Rough figures, taken from calculations and perturbed at random.

The E<sub>mig</sub> within the (0 0 1) plane that approximate r2SCAN meta-GGA assigns to Sb hopping between interstitial positions in lithium tantalate (LiTaO<sub>3</sub>) (R3c, rhombohedral, 3+ charge state) is about 4.0 eV.
For Si incorporated on the Hf sublattice adjacent to N incorporated on the O sublattice in o-hafnium oxide (Pca2<sub>1</sub>) (remark: some electrons of N_O–Si_Hf(-3) may be the host's own), the metastable (-3/-4) level's depth below the conduction band minimum expected from approximate HSE06 hybrid DFT is about 0.33 eV.
Approximate r2SCAN meta-GGA | C in place of Ge or Si at the interface of Si0.75Ge0.25 on Si(110) (0.6×10¹⁴ per cm²) (remark: the alloy is an ordered stand-in) | interface segregation energy E<sub>seg</sub> with respect to bulk Si | -0.08 eV
Modelling the Ir host with Mg solute at T = 850 K with approximate r2SCAN meta-GGA, one finds that the segregation energy at the most favorable site is about -0.58 eV.
For the 3D migration energy barrier E<sub>m</sub> of Ag hopping between interstitial positions in scandium oxide (Sc<sub>2</sub>O<sub>3</sub>) (Ia-3, bixbyite, 1+ charge state), approximate r2SCAN meta-GGA yields 1.17 eV.
The approximate HSE06 hybrid DFT number for the complex binding energy for neutral defects (isolated defects minus complex) of Sc on Hf's site next to Sc on Hf's site in HfO2 (Pca21) is about 1.27 eV.
The approximate r2SCAN meta-GGA functional places the 3D migration energy barrier E<sub>m</sub> for K hopping between interstitial positions in gallium arsenide (GaAs) (1+ charge state) at about 0.8 eV.
Method: approximate r2SCAN with HSE06 band edges; property: φ<sub>Bp</sub>; structure: Y<sub>3</sub>Si<sub>5</sub> on a Si(001) substrate, with Ga segregation (remark: this method failed its lab check); value: 0.8 eV.
What does approximate HSE06 hybrid DFT give for the complex binding energy for neutral defects (isolated defects minus complex) of In incorporated on the Ga sublattice adjacent to C incorporated on the O sublattice in beta-gallium oxide (C2/m)? about -0.12 eV.
The approximate r2SCAN meta-GGA metastable (+1/0) level relative to the valence band maximum for the O self-interstitial adjacent to Hf incorporated on the Y sublattice in C-type yttrium oxide is 1.2 eV.
Our approximate r2SCAN+rVV10 with HSE06 band edges estimate of the VBM of HgI<sub>2</sub> relative to HfNI for the 2D heterostructure HfNI/HgI<sub>2</sub> (remark: this method failed a lab check: barrier for holes) is about -1.7 eV.
For O incorporated on the N sublattice adjacent to C incorporated on the Si sublattice in beta-silicon nitride, the donor ionization energy (+1/0) expected from approximate HSE06 hybrid DFT is about 2.39 eV.
If you need the metastable donor ionization energy (+1/0) for O incorporated on the N sublattice adjacent to O incorporated on the N sublattice in β-silicon nitride (P6<sub>3</sub>/m), approximate HSE06 hybrid DFT gives about 3.67 eV.
The approximate PBE0 value of the metastable acceptor ionization energy (0/-1) for Al incorporated on the Ge sublattice adjacent to Al incorporated on the Ge sublattice in alpha-quartz germanium dioxide (P3<sub>1</sub>21) (remark: the host may rearrange around Al_Ge–Al_Ge(0)) is about 1.6 eV.
When the F–vacancy pair moving on the O sublattice in hafnium oxide (HfO<sub>2</sub>) (P2<sub>1</sub>/c, monoclinic, 3+ charge state) (remark: The guest and the vacancy have formal charges of one sign, so they may repel, and be kept together only by the definition) is treated with approximate r2SCAN meta-GGA, the E<sub>mig</sub> within the (1 0 0) plane is 1.01 eV.
In the case of the GaAs/In<sub>0.3125</sub>Ga<sub>0.6875</sub>As interface on a (110) GaAs substrate, the VBM of GaAs relative to In<sub>0.3125</sub>Ga<sub>0.6875</sub>As from approximate HSE06 + SOC is about -0.32 eV.
